Surrogate-model predictions

With ML-HSE06, we obtain for the nearest-neighbour pair of Te on the C sublattice and the Ge-on-Si substitution in 3C-SiC a binding energy at E_F = the valence band's top of -0.12 eV.
Calculations on the In_Hf-N_i pair in monoclinic HfO2 (space group P21/c) with ML-estimated HSE06 yield a fixed-charge binding energy for In_Hf(-1) + N_i(-3) → In_Hf–N_i(-4) of -0.42 eV.
Calculations on the Ga_Al-Mn_i pair in θ-Al2O3 with surrogate HSE06 (remark: shallow levels aren't counted) yield a thermodynamic +1/0 level above the valence band of 4.25 eV.
With estimated HSE06, we obtain for an interstitial N atom in the first coordination shell of Lu on the Ga sublattice in wurtzite GaN (space group P63mc) a binding energy when E_F lies at mid-gap of 0.08 eV.
Calculations on the Ba_Zr-H_i complex in monoclinic ZrO2 with ML-estimated HSE06 yield an association energy for Ba_Zr(-2) + H_i(+1) → Ba_Zr–H_i(-1) of 0.71 eV.
Calculations on the nearest-neighbour pair of the W vacancy and the Cd_W substitutional defect in 2H-WS2 (space group P63/mmc) with ML-HSE06 (remark: shallow levels aren't counted) yield a 0/-1 level, VBM-referenced of 0.38 eV.
Calculations on a nearest-neighbor pair of tellurium at an oxygen site and manganese substituting for zirconium in HfZrO4 (space group Pc) (an ordered alloy) with estimated HSE06 (remark: shallow levels aren't counted) yield a +1/-1 transition level relative to the CBM (downward) of 3.21 eV.
With ML-HSE06, we obtain for C in place of one Si atom paired with a Te_N substitution in β-Si3N4 (remark: shallow levels aren't counted) a transition level below conduction band (+1/0) of 2.56 eV.